Formula  Space group  Method  Specific heat capacity at constant volume c_V (T = 298 K) [J/g·K]
Fe₃MnGe₄  Cm  ML-r2SCAN  0.36
magnesium peroxide  R3̄m  ML-r²SCAN+U+rVV10  1.0
TbBi2O4Cl  P4/mmm  ML-r2SCAN  0.25
C6H8CdCl2Si2  P21/m  ML-r²SCAN+rVV10  0.71
CuCd2AlSe4  I41/a  ML-r²SCAN+rVV10  0.30
Li6LaAs3  P1  ML-r²SCAN+rVV10  0.55
ErLuTe2  R-3m  ML-r2SCAN  0.16
AgHCdGeTe₄  I4̄  ML-r²SCAN+rVV10  0.23
La2FeScO6  R3  ML-r²SCAN+U  0.43
P₄Se₃S₃  Pc  ML-r²SCAN+rVV10  0.47
PtCaSb  Pnma  ML-r2SCAN  0.20
La₃ONSe₂  C2/m  ML-r2SCAN  0.26
CaCrO₅Ta  C2/c  ML-r²SCAN+U  0.43
GaNaF₄  I4/mcm  ML-r2SCAN  0.75
K₂PaO₆P  P2₁/c  ML-r2SCAN  0.44
C₆H₈MgCl₂N₂  P2₁/m  ML-r²SCAN+rVV10  1.0
Cs₂TeSe₂  Cmc2₁  ML-r2SCAN  0.22
CrLi₂Cl₄  C2/c  ML-r²SCAN+U  0.78
ScCrN3  C2221  ML-r2SCAN  0.64
Al₂Mg₂Ca₁₀Se₁₀S₅  P3̄m1  ML-r²SCAN+rVV10  0.46
BeBaS₃  Cc  ML-r2SCAN  0.44
LaAg2  Fd-3m  ML-r2SCAN  0.21
LiCrTc2O6  R3  ML-r²SCAN+U  0.52
ZnHgS4  P2/m  ML-r2SCAN  0.34
AgIr₂B₂  I4/mmm  ML-r2SCAN  0.19
PbScB₂O₆  R3̄  ML-r2SCAN  0.45
CdHgSe₂  P3m1  ML-r²SCAN+rVV10  0.21
AlSrS₄  P1̄  ML-r²SCAN+rVV10  0.54
ZrMn₂Sr₃O₉  P3̄m1  ML-r²SCAN+U  0.48
KLi₃CuC₆O₁₂  C2/c  ML-r²SCAN+U  0.90
SnAg₂CdBaTe₂Se₄  Pnma  ML-r²SCAN+rVV10  0.23
PdCdF₆  R3̄  ML-r2SCAN  0.49